Learned estimates of DFT results (not first-principles results).

Formula, Functional, Remark, Electron Schottky barrier [eV]
I4/mcm Ta2B(101) on Fm-3m Cs2ZrCl6(110), ML-r2SCAN+rVV10 with HSE06 band edges, this method failed a lab check, 0.47
MAX-phase Zr2InN(0001)/trigonal Mg3Sb2(0001), ML-r2SCAN+rVV10 with HSE06 band edges, this method failed a lab check, -0.32
CsCl-type YAg(111)/cubic CdSe(100), ML-r2SCAN+rVV10 with HSE06 band edges, this method failed a lab check, -0.05
P42/mnm RuO2(110) on Fm-3m GeTe(110), ML-r2SCAN+rVV10 with HSE06 band edges, this method failed a lab check, 0.43
hexagonal NbN(10-10)/tetragonal WO3(001), ML-r2SCAN+rVV10 with HSE06 band edges, this method failed a lab check, -0.57
monoclinic NbTe2(20-1)/tetragonal PbTiO3(100), ML-r2SCAN+rVV10 with HSE06 band edges, this method failed a lab check, 2.02
orthorhombic NiGe(101)/tetragonal SrO2(001), ML-r2SCAN+rVV10 with HSE06 band edges, this method failed a lab check, 3.37
tetragonal HfH2(101)/orthorhombic MgTe2O5(010), ML-r2SCAN+rVV10 with HSE06 band edges, this method failed a lab check, 1.60
TiSi2(111) [Fddd]/emplectite BiCuS2(001), ML-r2SCAN+rVV10 with HSE06 band edges, this method failed a lab check, 0.05
monoclinic NbAs2(001)/rhombohedral Bi2Te3(0001), ML-r2SCAN+rVV10 with HSE06 band edges, this method failed a lab check, -0.75
rhombohedral NiS(10-11)/cubic BaS(100), ML-r2SCAN+rVV10 with HSE06 band edges, this method failed a lab check, 1.75
body-centered cubic Mo(110)/chalcopyrite-type ZnSnSb2(100), ML-r2SCAN+rVV10 with HSE06 band edges, this method failed a lab check, 0.45
I41/amd Sn(110) on P42/mnm GeO2(100), ML-r2SCAN+rVV10 with HSE06 band edges, this method failed a lab check, 0.00
"cubic Laves phase MgCu2(110)/t-HfO2(100), lattice match 2", ML-r2SCAN+rVV10 with HSE06 band edges, this method failed a lab check, 1.93
tetragonal CuAl2(101)/cubic antiperovskite Na3OCl(110), ML-r2SCAN+rVV10 with HSE06 band edges, this method failed a lab check, 1.40
"Im-3m W(110) on Cmcm CaPtO3(011), fit 2", ML-r2SCAN+rVV10 with HSE06 band edges, this method failed a lab check, 1.65
hexagonal Mo2GaC(0001)/trigonal HfS2(0001), ML-r2SCAN+rVV10 with HSE06 band edges, this method failed a lab check, 0.19
Pm-3m BaMoO3(110) on P41212 TeO2(101), ML-r2SCAN+rVV10 with HSE06 band edges, this method failed a lab check, 1.01
CrSi2-type TaGe2(0001)/rhombohedral RbNdO2(0001), ML-r2SCAN+rVV10 with HSE06 band edges, this method failed a lab check; 4f levels left out, 4.17
hexagonal C(0001)/cubic GeTe(100), ML-r2SCAN+rVV10 with HSE06 band edges, this method failed a lab check, 0.37
monoclinic TaS3(10-1)/hexagonal AlN(10-10), ML-r2SCAN+rVV10 with HSE06 band edges, this method failed a lab check, 3.59
tetragonal Hf2Ge(211)/orthorhombic LaLuO3(001), ML-r2SCAN+rVV10 with HSE06 band edges, this method failed a lab check, 2.47
I41/amd YSi2(001) on C2/c CaGa4O7(110), ML-r2SCAN+rVV10 with HSE06 band edges, this method failed a lab check, 0.50
ζ-Fe2N-type W2C(010)/hexagonal MoSe2(0001), ML-r2SCAN+rVV10 with HSE06 band edges, this method failed a lab check, 0.55